These calculated values have been blurred a little, so none is exact

At the approximate hybrid DFT (HSE06) level, C on O's site next to Ta on Hf's site in monoclinic HfO2 [P21/c] shows a (4+/3+) defect level above the top of the valence band of 2.85 eV.

At the approximate hybrid DFT (HSE06) level, the N–C complex (N$_{O}$–C$_{O}$) in corundum (Al$_{2}$O$_{3}$) shows a (1+/0) defect level above the top of the valence band of 3.45 eV.

At the approximate hybrid DFT (HSE06) level, the O–Si complex (O$_{i}$–Si$_{Hf}$) in ordered Hf$_{0.5}$Zr$_{0.5}$O$_{2}$ [Pc] (ordered alloy phase) shows a (2+/0) defect level above the top of the valence band of 1.17 eV.

According to approximate hybrid DFT (HSE06), the O–vacancy complex (O$_{i}$–V$_{Si}$) in 4H-SiC (remark: v_Si–O_i(-2) can rearrange into a lower defect; v_Si–O_i can rearrange into a lower defect) has a (1-/2-) defect level above the top of the valence band of 2.62 eV.

At the approximate hybrid DFT (HSE06) level, Li on Ga's site next to P on N's site in wurtzite GaN [P63mc] (remark: Li_Ga–P_N(+4) can rearrange into a lower defect; Li_Ga–P_N(+4) has rearranged away from the named sites; Li_Ga–P_N(+2) can rearrange into a lower defect; Li_Ga–P_N can rearrange into a lower defect) shows a (4+/2+) defect level above the top of the valence band of 0.3 eV.